Estimates, from a fitted model

For each compound: ML-estimated Debye characteristic temperature [kelvins]; ML-estimated mean atomic volume [Å³/atom]
ErNiS = 307 16.92
Cs2ZrO3 = 233 21.9
AlLaCo4 = 312 15.01
Ni2C = 448 9.23
Zr0.86Ti0.14S3 = 302 20.4
MnFe2 [P6_3/mmc, #194] = 451 12.00
HoSiP [P2_13, #198] = 395 19.58
ReTaGe = 303 15.57